GdAuAl4Ge2 (space group R-3m, #166)
functional: ML-r²SCAN
absorption of a small sphere in water (400 to 700 nm): 10.5 μm²/μm³

La2Al5Ga (space group Cmcm, #63)
functional: ML-r²SCAN
absorption of a small sphere in water (400 to 700 nm): 12.5 μm²/μm³

CuMg6Rh2 (space group Fmmm, #69)
functional: ML-r²SCAN
absorption of a small sphere in water (400 to 700 nm): 20.5 μm²/μm³

NiCo5Pd4 (space group P4/mmm, #123)
functional: ML-r²SCAN
absorption of a small sphere in water (400 to 700 nm): 14.7 μm²/μm³

Hf4CoPd (space group P4/mcc, #124)
functional: ML-r²SCAN
absorption of a small sphere in water (400 to 700 nm): 16.2 μm²/μm³

Ta4Ni14BAs7Pd2 (space group P63mc, #186)
functional: ML-r²SCAN
absorption of a small sphere in water (400 to 700 nm): 13.4 μm²/μm³

ZrPt4Al (space group F-43m, #216)
functional: ML-r²SCAN
absorption of a small sphere in water (400 to 700 nm): 9.8 μm²/μm³

La2Sb (space group I4/mmm, #139)
functional: ML-r²SCAN+rVV10
absorption of a small sphere in water (400 to 700 nm): 18.0 μm²/μm³

La2ZnGa3In4 (space group P-4m2)
functional: ML-r²SCAN
absorption of a small sphere in water (400 to 700 nm): 11.3 μm²/μm³

Ba2Al2Ge3 (space group C2/m, #12)
functional: ML-r²SCAN
absorption of a small sphere in water (400 to 700 nm): 10.0 μm²/μm³

NaAu2Tl (space group Pmma, #51)
functional: ML-r²SCAN
absorption of a small sphere in water (400 to 700 nm): 20.6 μm²/μm³

PdSbSi (space group P21/m, #11)
functional: ML-r²SCAN
absorption of a small sphere in water (400 to 700 nm): 10.7 μm²/μm³

Mn5BiSn2 (space group Immm, #71)
functional: ML-r²SCAN+rVV10
absorption of a small sphere in water (400 to 700 nm): 15.9 μm²/μm³

Zn6InAl2 (space group P4/mmm, #123)
functional: ML-r²SCAN
absorption of a small sphere in water (400 to 700 nm): 4.08 μm²/μm³

Mg8ZnAl2 (space group Immm, #71)
functional: ML-r²SCAN
absorption of a small sphere in water (400 to 700 nm): 5.99 μm²/μm³

Pt2TaSn (space group I4/mmm, #139)
functional: ML-r²SCAN
absorption of a small sphere in water (400 to 700 nm): 10.3 μm²/μm³

Sc4CoTi (space group P4/mmm, #123)
functional: ML-r²SCAN
absorption of a small sphere in water (400 to 700 nm): 18.0 μm²/μm³

Cu4Zn5Ga (space group C2/m)
functional: ML-r²SCAN
absorption of a small sphere in water (400 to 700 nm): 14.9 μm²/μm³

Au2Pd5 (space group C2/c, #15)
functional: ML-r²SCAN
absorption of a small sphere in water (400 to 700 nm): 18.1 μm²/μm³

TiCuSb2 (space group P4/nmm, #129)
functional: ML-r²SCAN
absorption of a small sphere in water (400 to 700 nm): 11.4 μm²/μm³

Cu2BiSb2 (space group R-3m, #166)
functional: ML-r²SCAN+rVV10
absorption of a small sphere in water (400 to 700 nm): 12.6 μm²/μm³

SrLaGe (space group P4/nmm)
functional: ML-r²SCAN
absorption of a small sphere in water (400 to 700 nm): 14.5 μm²/μm³

Rh2TaGe (space group I4/mmm, #139)
functional: ML-r²SCAN
absorption of a small sphere in water (400 to 700 nm): 8.73 μm²/μm³

Ni4SbAs3 (space group P21/m, #11)
functional: ML-r²SCAN
absorption of a small sphere in water (400 to 700 nm): 18.6 μm²/μm³